Estimates for ideal, clean interfaces

Q: What does ML-predicted r2SCAN+rVV10 give for cubic NbC (100) on monoclinic BiVO₄ (010) (remark: this method failed a lab check: work of separation)?
A: The work of separation per unit area is 1.3 J/m2.